crystal, space group, system, theory, result
Mg₂HgTe₃, Cmc2₁, at 300 K, ML-r²SCAN, phonon thermal conductivity of the isotopically pure crystal 1.31 W/(m·K)
In₂AgO₄, Imma, at 300 K, ML-r²SCAN, phonon thermal conductivity of the isotopically pure crystal 8.5 W/(m·K)
FeSi₄Ge₄, P1, at 300 K, ML-r²SCAN, phonon thermal conductivity of the isotopically pure crystal 24.2 W/(m·K)
BaSrZnAs₂, Pmc2₁, at 300 K, ML-r2SCAN+rVV10, phonon thermal conductivity of the isotopically pure crystal 1.65 W/(m·K)
Mg₄Te₃Se, Pmn2₁, at 300 K, ML-r2SCAN+rVV10, phonon thermal conductivity of the isotopically pure crystal 8.3 W/(m·K)
KCsThF₆, P3̄, at 300 K, ML-r²SCAN, phonon thermal conductivity of the isotopically pure crystal 1.06 W/(m·K)
CuHg₂BSe₄, I4̄, -, ML-r²SCAN, "Tr(κ_L)/3 of the isotopically pure material at 300 K (BTE, r2SCAN functional) 0.71 W/(m·K)"
Ca₁₀(AsO₄)₆Se, P3̄, at 300 K, ML-r²SCAN, phonon thermal conductivity of the isotopically pure crystal 1.20 W/(m·K)
In₄HfGe₂O₁₂, C2/m, temperature: 300, ML-r²SCAN, "Tr(κ_L)/3 of the isotopically pure material at 300 K (BTE, r2SCAN functional) 10.2 W/(m·K)"
Cs₂KSc₅Bi₂S₁₂, P4, at 300 K, ML-r2SCAN+rVV10, phonon thermal conductivity of the isotopically pure crystal 1.41 W/(m·K)
Ca₃Nb₂O₈, R3̄m, at 300 K, ML-r²SCAN, phonon thermal conductivity of the isotopically pure crystal 2.29 W/(m·K)
Nb₂Ir₂Se₇S, P2₁, at 300 K, ML-r2SCAN+rVV10, phonon thermal conductivity of the isotopically pure crystal 12.7 W/(m·K)